Neural-network predictions for known or invented materials (not first-principles results).

Compound & Space group & Theory & Result \\
\hline
monoclinic La2 Ni1 & C2/m & ML-r²SCAN & bulk over shear modulus 2.7 \\
tetragonal Ag2 Cd1 S4 & I41/amd & ML-r²SCAN & isochoric specific heat at 298 K 0.35 J/(g K) \\